Dy$_{2}$AgTe$_{4}$Pd$_{3}$ (P4/mbm), (211) slab by ML-r2SCAN meta-GGA -> specific surface energy 0.51 J/m2
CaTiGa (Pnma) by ML-r2SCAN meta-GGA -> G 34.0 GPa
OInAl$_{5}$ (P4/mmm) by ML-r2SCAN meta-GGA -> formation energy -0.45 eV per atom
Ba$_{2}$PtIrN$_{2}$ (Pmmm), neutral vacancy on the Ba sublattice, in the barium-rich limit by ML-r2SCAN meta-GGA -> formation energy E$_{f}$ 3.87 eV
IrSbSe (P2$_{1}$3) by ML-HSE06 hybrid DFT -> electronic dielectric constant 14.4
junction between YScO$_{3}$ and LaSc$_{0.5}$Al$_{0.5}$O$_{3}$, pseudomorphic on Sr$_{0.5}$Pb$_{0.5}$Zr$_{0.25}$Sn$_{0.75}$O$_{3}$(001) by an ML model of a dielectric-dependent hybrid + spin-orbit coupling (remark: this method failed a lab check) -> E$_{c}$(LaAl$_{0.5}$Sc$_{0.5}$O$_{3}$) - E$_{c}$(YScO$_{3}$) -0.27 eV
Y$_{2}$TiGe$_{2}$ (P4/mbm) by ML-r2SCAN meta-GGA -> compression modulus 87 GPa
CaZn$_{2}$ (P6$_{3}$/mmc) by ML-r2SCAN meta-GGA (remark: without LO-TO splitting) -> highest phonon wavenumber at q = 0 (without LO–TO splitting) 207 cm⁻¹
Si(110) with a La$_{4}$Rh$_{3}$ overlayer by ML-r²SCAN with HSE06 band edges (remark: this method failed a lab check) -> Schottky barrier Φ$_{n}$ 0.44 eV
Li$_{2}$SiIrO$_{6}$ (R3) by ML-r2SCAN meta-GGA -> compression modulus 138 GPa
Sr$_{2}$PdAsO$_{6}$ (R$\bar{3}$) by ML-r2SCAN meta-GGA -> bare plasma frequency ω$_{pl}$ 1.84 eV
junction between Ga$_{0.0625}$Al$_{0.9375}$Sb and Ga$_{0.8125}$In$_{0.1875}$As, pseudomorphic on GaSb(001) by ML-HSE06 + spin-orbit coupling (remark: this method failed a lab check) -> E$_{v}$(Al$_{0.9375}$Ga$_{0.0625}$Sb) - E$_{v}$(In$_{0.1875}$Ga$_{0.8125}$As) -0.08 eV
La6Rh17 (P-6m2) by ML-r2SCAN meta-GGA -> estimated E$_{g}$ 0.00 eV
C$_{14}$H$_{20}$O$_{3}$Te (C2) by ML-r²SCAN+rVV10 -> effective hole mass 7.4 mₑ
NbPtCuZn (F$\bar{4}$3m), (210) slab by ML-r2SCAN meta-GGA -> work function φ 4.42 eV
TaCoB (Pnma) by ML-r2SCAN meta-GGA -> resistivity ρ at 300 K 54 μΩ cm
amorphous Ga$_{39}$Ge$_{16}$Se$_{45}$ (at.%) by ML-r²SCAN+D3 (remark: a learned potential made the glass) -> estimated gap without tail states 1.74 eV
Rb$_{2}$NaIrF$_{6}$ (Fm$\bar{3}$m) by ML-r²SCAN, quasi-harmonic to first order -> r2SCAN-calculated average linear thermal expansivity at T = 300 K 27.3 10⁻⁶/K
amorphous Zr50Ge33Ca17 oxide by ML-r²SCAN+rVV10 (remark: a learned potential made the glass) -> formation energy -2.98 eV per atom
Hf on amorphous HfSiO4 with 7 O/nm² between them by ML-r2SCAN meta-GGA (remark: a learned potential made the glass) -> rigid work of separation 2.07 J/m2
monolayer SnO/Re(0001) by ML-r²SCAN+rVV10 -> unrelaxed W$_{sep}$ 1.65 J/m2
Zn(0001) on O-ended PtCoO2(0001) (delafossite structure) by ML-r²SCAN+rVV10 (remark: this method failed a lab check) -> ideal work of separation 2.41 J/m2
Zn$_{3}$TeSe$_{2}$ (Cc), C substitutional on Te, in the growth regime where the defect forms most readily by ML-r²SCAN+rVV10 with HSE06 band edges (remark: further charges may be stable) -> formation energy with the Fermi level at midgap 3.27 eV
Pnma LaLuO3(001) on Fm-3m ZrO2(110) by ML-r²SCAN+rVV10 with HSE06 band edges -> E$_{v}$(LaLuO$_{3}$) - E$_{v}$(ZrO$_{2}$) 0.05 eV
amorphous Sb35Ge5Se31Te29 by ML-r2SCAN meta-GGA (remark: a learned potential made the glass) -> dielectric constant κ (static) 34.6
AsIr$_{15}$ (Pm$\bar{3}$m) by ML-r2SCAN meta-GGA -> average linear thermal expansivity at T = 300 K 7.0 10⁻⁶/K
Zr$_{3}$Os$_{3}$SiP$_{2}$ (I4/m) by ML-r2SCAN meta-GGA -> estimated E$_{g}$ 0.00 eV
Cd$_{2}$AlTaO$_{6}$ (P2$_{1}$/c) by ML-r2SCAN meta-GGA -> formation energy -2.46 eV per atom
Ti$_{4}$MoOs$_{3}$ (Im$\bar{3}$m) by ML-r2SCAN meta-GGA -> compression modulus 245 GPa
F-43m SiC(110) on Fd-3m ZnAl2S4(110) by ML-r²SCAN+rVV10 with HSE06 band edges -> E$_{v}$(SiC) - E$_{v}$(ZnAl$_{2}$S$_{4}$) 0.48 eV
La3Ta5GeB6Rh6C3 (I4/mmm) by ML-r2SCAN meta-GGA -> G 99 GPa
YRu3 (P63/mmc), (0001) surface by ML-r2SCAN meta-GGA -> specific surface energy 1.94 J/m2